Approximate values from a learned model for known or invented materials (not simulated directly)

Cd1 K2 O6 W1 [Pmmn, orthorhombic] (at a temperature of 300 K) was studied in ML-r2SCAN, where its isotopically pure lattice thermal conductivity equals 1.15 W/mK. Within ML-r²SCAN+rVV10, Ba1 S4 Sb1 Tl1 [P2₁/m, monoclinic] (at a temperature of 300 K) is found to have an isotopically pure lattice thermal conductivity of 0.47 W/mK. Within ML-r²SCAN+rVV10, potassium tetrafluorogallate (KGaF₄) [Pnna, orthorhombic] (at a temperature of 300 K) is found to have an isotopically pure lattice thermal conductivity of 1.50 W/mK. Within ML-r2SCAN, Ba1 Pt1 Te3 Zn1 [Pmc2₁, orthorhombic] (at a temperature of 300 K) is found to have an isotopically pure lattice thermal conductivity of 1.00 W/mK. Within ML-r2SCAN, tetraindium tritelluride (In₄Te₃) [Pnnm, orthorhombic] is found to have an isotopically pure average lattice thermal conductivity at room temperature (r2SCAN, BTE) of 0.61 W/mK. Within ML-r²SCAN+rVV10, MgHgSn2P4 [I-42m] (temperature: 300) is found to have an isotopically pure average lattice thermal conductivity at room temperature (r2SCAN, BTE) of 5.6 W/mK. Mg1 O6 Pd1 Pr2 [P2₁/c, monoclinic] was studied in ML-r2SCAN, where its isotopically pure average lattice thermal conductivity at room temperature (r2SCAN, BTE) equals 5.8 W/mK. Within ML-r2SCAN, Ca15Si4Ge6O35 [P-1] is found to have an isotopically pure average lattice thermal conductivity at room temperature (r2SCAN, BTE) of 2.04 W/mK. Ca2 O5 Te1 [C2/c, monoclinic] (temperature: 300) was studied in ML-r2SCAN, where its isotopically pure average lattice thermal conductivity at room temperature (r2SCAN, BTE) equals 5.4 W/mK. Within ML-r²SCAN+U, As1 Lu4 O12 Ti3 [C2, monoclinic] (at a temperature of 300 K) is found to have an isotopically pure lattice thermal conductivity of 3.8 W/mK. ordered Mg₀.₅Cd₀.₅Te [P4̄m2, tetragonal] (temperature: 300) was studied in ML-r²SCAN+rVV10, where its isotopically pure average lattice thermal conductivity at room temperature (r2SCAN, BTE) equals 5.7 W/mK. C₈H₁₂CuN₁₈O₆ [P1̄, triclinic] was studied in ML-r2SCAN, where its isotopically pure average lattice thermal conductivity at room temperature (r2SCAN, BTE) equals 2.04 W/mK. Within ML-r2SCAN, Hf2 Mn1 N5 Ta1 [Cmc2₁, orthorhombic] (temperature: 300) is found to have an isotopically pure average lattice thermal conductivity at room temperature (r2SCAN, BTE) of 6.6 W/mK. Within ML-r²SCAN+rVV10, Ag1 B3 Ba1 S6 [Cc, monoclinic] is found to have an isotopically pure average lattice thermal conductivity at room temperature (r2SCAN, BTE) of 0.58 W/mK. Within ML-r²SCAN+rVV10, Mg1 Na2 S6 Sn2 [C2/m, monoclinic] (at a temperature of 300 K) is found to have an isotopically pure lattice thermal conductivity of 2.80 W/mK. Ce3 Ge1 S7 Tl1 [P6₃, hexagonal] (at a temperature of 300 K) was studied in ML-r2SCAN, where its isotopically pure lattice thermal conductivity equals 1.22 W/mK. Within ML-r²SCAN+U, Mn1 O4 V1 [Imma, orthorhombic] (at a temperature of 300 K) is found to have an isotopically pure lattice thermal conductivity of 12.0 W/mK. Ba3 Ir2 Na1 O9 [Pnma, orthorhombic] (at a temperature of 300 K) was studied in ML-r2SCAN, where its isotopically pure lattice thermal conductivity equals 1.47 W/mK. Within ML-r²SCAN+U, Ba4 La1 Mg2 O12 Sm1 [P1, triclinic] (at a temperature of 300 K) is found to have an isotopically pure lattice thermal conductivity of 1.73 W/mK. Within ML-r²SCAN+U, ordered Sr₀.₂₅Ca₀.₇₅Mn₂O₄ [Pm, monoclinic] (at a temperature of 300 K) is found to have an isotopically pure lattice thermal conductivity of 3.6 W/mK. Be1 Ge1 N2 [P4₁2₁2, tetragonal] (at a temperature of 300 K) was studied in ML-r2SCAN, where its isotopically pure lattice thermal conductivity equals 60 W/mK. Within ML-r2SCAN, Ge2 Mg6 Si1 [Immm, orthorhombic] (at a temperature of 300 K) is found to have an isotopically pure lattice thermal conductivity of 7.3 W/mK. N2 Sr1 Ti1 [Cmce, orthorhombic] (temperature: 300) was studied in ML-r2SCAN, where its isotopically pure average lattice thermal conductivity at room temperature (r2SCAN, BTE) equals 4.5 W/mK. B6 O12 W1 [R3̄, rhombohedral] was studied in ML-r2SCAN, where its isotopically pure average lattice thermal conductivity at room temperature (r2SCAN, BTE) equals 2.32 W/mK.